Output of a DFT surrogate (not simulated directly):

Formula; Functional; Remark; Total dielectric constant (electronic + ionic)
a-Ge₅₇Te₂₀Se₂₃ (at.%); ML-DFT (r2SCAN); a learned potential made the glass; 25.4
a-Ge₂₆Te₃₇Se₃₇ (at.%); ML-DFT (r2SCAN); a learned potential made the glass; 14.4
a-Zr₀.₄₆Ti₀.₃Si₀.₂₄O₁.₂₆N₀.₄₉; ML-DFT (r2SCAN); a learned potential made the glass; 21.7
a-(Al₂O₃)₀.₃₈₆(WO₃)₀.₅₇₁(La₂O₃)₀.₀₄₃; ML-DFT (r2SCAN); a learned potential made the glass; 9.1
a-(SiO₂)₀.₇₉₅(P₂O₅)₀.₂₀₅; ML-DFT (r2SCAN); a learned potential made the glass; 4.18
amorphous Eu46Si43P11 oxide; ML-DFT (r2SCAN); a learned potential made the glass; 9.2
a-(SiO₂)₀.₇₂(CaO)₀.₁₈(BaO)₀.₁; ML-DFT (r2SCAN); a learned potential made the glass; 6.69
amorphous P4Se96; ML-DFT (r2SCAN); a learned potential made the glass; 8.3
a-B₀.₇₁Y₀.₂₂La₀.₀₇O₀.₄₅N₀.₇; ML-DFT (r2SCAN); a learned potential made the glass; 11.2
a-Al₇₄H₂₆ (at.%, mass density 2.170 g cm⁻³); ML-DFT (r2SCAN); a learned potential made the glass; 14.5
amorphous Ge26Ga20S39Se15; ML-DFT (r2SCAN); a learned potential made the glass; 14.7
a-Ge₂₈Si₁₆Sb₂₂Te₃₄ (at.%); ML-DFT (r2SCAN); a learned potential made the glass; 24.6
amorphous La58Ta42 oxide; ML-DFT (r2SCAN); a learned potential made the glass; 21.8
a-Sn₄₂Ge₄₆Te₁₂ (at.%); ML-DFT (r2SCAN); a learned potential made the glass; 29.2
a-Si₀.₉B₀.₁O₁.₂₁N₀.₄₉; ML-DFT (r2SCAN); a learned potential made the glass; 4.84
a-Al₁₁Se₃₉S₅₀ (at.%); ML-DFT (r2SCAN); a learned potential made the glass; 6.89